A fitted model's guesses for real and hypothetical materials

Pr3SbO7 [Cmcm, orthorhombic]
functional: ML-DFT-r2SCAN
Debye temperature of the mean phonon frequency: 606 K

Na2Fe(OH)4Cl [P4/nmm, tetragonal]
functional: ML-DFT-r2SCAN
Debye temperature of the mean phonon frequency: 1435 K

Y2ZrCr3Rh2Au4 [P-3m1, trigonal]
functional: ML-DFT-r2SCAN
Debye temperature of the mean phonon frequency: 250 K

Al2ZnCoRe6 [Pm-3n, cubic]
functional: ML-DFT-r2SCAN
Debye temperature of the mean phonon frequency: 364 K

La2YScO6 [P2_1/c, monoclinic]
functional: ML-DFT-r2SCAN
Debye temperature of the mean phonon frequency: 561 K

Mg3CdTe4 [Pmn2_1, orthorhombic]
functional: ML-r2SCAN+rVV10
Debye temperature of the mean phonon frequency: 277 K

Ba2Te3 [Immm, orthorhombic]
functional: ML-r2SCAN+rVV10
Debye temperature of the mean phonon frequency: 150 K

Er2Se5Au2Ba2 [Imm2, orthorhombic]
functional: ML-DFT-r2SCAN
Debye temperature of the mean phonon frequency: 197 K

BaSrS2 [R-3m]
functional: ML-r2SCAN+rVV10
Debye temperature of the mean phonon frequency: 283 K

Y2Zn5As3Au5Se5 [Cmc2_1, orthorhombic]
functional: ML-DFT-r2SCAN
Debye temperature of the mean phonon frequency: 238 K

Pd3Al [Pmmn]
functional: ML-DFT-r2SCAN
Debye temperature of the mean phonon frequency: 320 K

NdGa7Fe5Ag5Au [I4mm, tetragonal]
functional: ML-DFT-r2SCAN
Debye temperature of the mean phonon frequency: 269 K

TiTaP2 [P6_3/mmc, hexagonal]
functional: ML-DFT-r2SCAN
Debye temperature of the mean phonon frequency: 493 K

RaMg2FeH8 [Cm]
functional: ML-DFT-r2SCAN
Debye temperature of the mean phonon frequency: 1502 K

Ti6La2O [Fm-3m, cubic]
functional: ML-DFT-r2SCAN
Debye temperature of the mean phonon frequency: 357 K

Tm16SiGe3O32 [Pm, monoclinic]
functional: ML-DFT-r2SCAN
Debye temperature of the mean phonon frequency: 671 K